Predictions of a model fitted to DFT for materials that may not exist (not calculations).

When Cu12CrTaCa5O21 (P21, no. 4) (at a temperature of 300 K) is calculated with ML-r2SCAN+U, the heat capacity at constant volume (Cv) is 2.93 MJ/(m³ K).

We ran ML-r²SCAN on Sc2Th3N6 (C2/m) (at 300 K) and found that its heat capacity at constant volume (Cv) is 2.18 MJ/(m³ K).

When KCs4S5 (Cm, no. 8) (at a temperature of 300 K) is calculated with ML-r²SCAN, the heat capacity at constant volume (Cv) is 1.04 MJ/(m³ K).

When HfPbO4 (P-1) (at 300 K) is calculated with ML-r²SCAN, the heat capacity at constant volume (Cv) is 2.57 MJ/(m³ K).

When AuKS (Cmcm, no. 63) (at a temperature of 300 K) is calculated with ML-r2SCAN+rVV10, the heat capacity at constant volume (Cv) is 1.45 MJ/(m³ K).

We ran ML-r2SCAN+U on NiYO3 (R3, no. 146) (at a temperature of 300 K) and found that its heat capacity at constant volume (Cv) is 2.92 MJ/(m³ K).

We ran ML-r2SCAN+U on Cd2CaH6 (P-31m, no. 162) (at a temperature of 300 K) and found that its heat capacity at constant volume (Cv) is 1.86 MJ/(m³ K).

We ran ML-r2SCAN+rVV10 on Al2PAs (I-42d, no. 122) (at a temperature of 300 K) and found that its heat capacity at constant volume (Cv) is 1.62 MJ/(m³ K).

When La3NbO7 (Cmcm) (at 300 K) is calculated with ML-r²SCAN, the heat capacity at constant volume (Cv) is 2.27 MJ/(m³ K).

When Cd2Na2TeO6 (C2/m, no. 12) (at a temperature of 300 K) is calculated with ML-r²SCAN, the heat capacity at constant volume (Cv) is 2.50 MJ/(m³ K).

We ran ML-r2SCAN+U on PdMnO3 (P21/c, no. 14) (at a temperature of 300 K) and found that its heat capacity at constant volume (Cv) is 3.00 MJ/(m³ K).